Machine-learned estimates follow: all values approximate what the named method would give, and none is a calculation or measurement. Some random noise has been added.

The table lists the surrogate HSE06 pair binding energy (isolated defects minus complex) for neutral pair from neutral constituents for Mn on Zr's site next to P on O's site in monoclinic ZrO2 (P21/c) as about 3.6 eV.
For Si on Ga's site next to interstitial C in zinc-blende GaSb (F-43m), we find the surrogate HSE06 binding energy (energy cost of separating the pair) for neutral pair from neutral constituents to be about 1.48 eV.
According to surrogate HSE06, the binding energy for neutral pair from neutral constituents (> 0 is attractive) for Ta on Si's site next to interstitial Pt in zinc-blende SiGe (F-43m, an ordered alloy) equals 1.1 eV.
Next is Sr on B's site next to interstitial Au in h-BN (P63/mmc), where surrogate HSE06 puts the Eb (energy released on pairing) for neutral pair from neutral constituents at 2.98 eV.
With surrogate HSE06, the binding energy (positive if they attract) (between neutral defects) for niobium at an interstitial site complexed with bismuth on the oxygen site in cuprite (cuprous oxide) is 1.2 eV.
Using surrogate r2SCAN+rVV10, we find that the relaxed work of separation (impurity left on the energetically preferred surface) for the Pt(111)/HfO2(-111) (baddeleyite type) boundary decorated with Zr at a coverage of 1/3 ML (remark: this method failed a lab check: a work of adhesion's change between two substrates) is 2.1 J/m².
As for an interstitial chlorine atom next to a vanadium atom occupying a tin lattice site in rutile SnO2, the binding energy (positive if they attract) (between neutral defects) with surrogate HSE06 comes out at 2.4 eV.
If surrogate r2SCAN+rVV10 is used for the Pt(111)/CuAl2-type Ni2B(101) interface after the addition of H impurities at 1.0e15 cm⁻² (remark: this method has passed no lab check, and failed one on pairs that react), the resulting relaxed separation work (lower of the values for leaving the impurity on the film or on the substrate) is 3.0 J/m².
Surrogate HSE06 | a vacancy of N next to Mn on B's site in BN (F-43m) | pairing energy for neutral pair from neutral constituents (positive if bound) | 2.37 eV
Surrogate r2SCAN predicts the relaxed adhesion energy (work per area to split the interface, minimized over which surface keeps the impurity) for Pt(111)/TiSi-terminated Mn5Si3-type Ti5Si3(0001) with 6.3 atoms/nm² of C between film and substrate (remark: not checked against measurements) to be 2.79 J/m².
For the Mo interstitial where Ca (fcc) meets Si(111) (remark: an idealized interface), we find the surrogate r2SCAN interfacial dopant segregation energy to be -1.4 eV.
When the Cr_i defect at the Al/Si(110) interface (remark: an idealized interface) is treated with surrogate r2SCAN, the dopant segregation energy (positive if the dopant prefers the semiconductor interior to every interface site) is -1.6 eV.
For a system consisting of Be substituting for Ge at the interface of Ge(110) with an overlayer of In (remark: an idealized interface), the surrogate r2SCAN bulk-to-interface segregation energy is -0.2 eV.
Evaluating the interfacial segregation energy (energy at the preferred interface site, taking the semiconductor interior as zero) for a substitutional Te atom at the interface of a-Al2O3 on Si(001) (remark: an idealized interface; a learned potential made the glass) with surrogate r2SCAN gives -2.5 eV.
For the B_i defect at the Si(001) face beneath a layer of ZrW2 (relaxed from COD 1540828) (remark: an idealized interface), surrogate r2SCAN gives the interface segregation energy (referenced to the dopant inside the semiconductor, negative if the best interface site attracts it) as -3.5 eV.
